Learned estimates of DFT results for materials that may not exist (not first-principles results)

SiB4Mo2O14 (space group Pnma)
functional: ML-DFT-r2SCAN
electronic permittivity by r2SCAN: 3.02

NdScO2(O2) (space group Cm)
functional: ML-DFT-r2SCAN
electronic permittivity: 4.27

Ca2Ac3Sb3O14 (space group R-3m)
functional: ML-DFT-HSE06
electronic permittivity: 3.70

La2O3 (space group Pnma)
functional: ML-DFT-r2SCAN
electronic permittivity: 4.58

PbCu2SiSe4 (space group P3121)
functional: ML-DFT-r2SCAN
electronic permittivity by r2SCAN: 10.1

Sr8PdSi2O14 (space group C2)
functional: ML-r²SCAN and HSE06
electronic permittivity: 3.47

Ca2TaN3 (space group C2/c)
functional: ML-DFT-r2SCAN
electronic permittivity by r2SCAN: 5.66

Sr2ZnP2 (space group Ibam)
functional: ML-DFT-HSE06
electronic permittivity: 7.64

Zn4TeS3 (space group P-43m)
functional: ML-DFT-r2SCAN
electronic permittivity by r2SCAN: 6.08

RbCoIrS3 (space group P21/m)
functional: ML-HSEsol
electronic permittivity: 6.49

Mg12Al3TcTe16 (space group I-43m)
functional: ML-HSE06, on the structure from r²SCAN+rVV10
electronic permittivity: 5.67

K2InSi2S7 (space group C2/m)
functional: ML-r²SCAN and r²SCAN+rVV10
electronic permittivity: 4.21

La3S4I2 (space group C2/c)
functional: ML-r²SCAN and r²SCAN+rVV10
electronic permittivity: 6.02

InSnSe3 (space group R-3)
functional: ML-HSE06, on the structure from optB86b-vdW
electronic permittivity in HSE06: 8.6

CdBeSe2 (space group Cm)
functional: ML-DFT-r2SCAN
electronic permittivity: 6.12

BaMg2FeH8 (space group P-3m1)
functional: ML-DFT-r2SCAN
electronic permittivity: 4.19

K2WO3 (space group P-3)
functional: ML-DFT-r2SCAN
electronic permittivity by r2SCAN: 3.11

Cd2HfO4 (space group C2/m)
functional: ML-r²SCAN and PBEsol+U
electronic permittivity: 4.63

RaMo2O4(PO4)2 (space group P21/c)
functional: ML-DFT-r2SCAN
electronic permittivity by r2SCAN: 3.37

MgFe2NbO6 (space group P1)
functional: ML-r²SCAN0
electronic permittivity: 4.63

LiMoO3 (space group P-1)
functional: ML-DFT-r2SCAN
electronic permittivity by r2SCAN: 5.14

Sc2FeSbO7 (space group Cm)
functional: ML-r²SCAN+U and HSE06
electronic permittivity: 4.26

Sr6AlMo2RhO14 (space group C2)
functional: ML-DFT-r2SCAN
electronic permittivity by r2SCAN: 5.99

ZnN4O11 (space group P-1)
functional: ML-DFT-HSE06
electronic permittivity: 2.44

Cu3Ge6Te4Au3S8 (space group P21/c)
functional: ML-r²SCAN and r²SCAN+rVV10
electronic permittivity: 10.6

Ba2Ti2GaCuPd2S6 (space group Pc)
functional: ML-HSEsol
electronic permittivity: 9.2

ZrSnGeO6 (space group P42nm)
functional: ML-r²SCAN+U and HSE06
electronic permittivity: 4.10

LaGaMoO6 (space group P312)
functional: ML-DFT-HSE06
electronic permittivity: 4.47

Ca4CdSe5 (space group I-4m2)
functional: ML-DFT-r2SCAN
electronic permittivity by r2SCAN: 4.27

FeNbO2F4 (space group C2)
functional: ML-DFT-HSE06
electronic permittivity: 3.28

LuAgZn2Te4 (space group R3m)
functional: ML-DFT-HSE06
electronic permittivity: 7.70

Nd2WO6 (space group P2/c)
functional: ML-DFT-HSE06
electronic permittivity: 4.28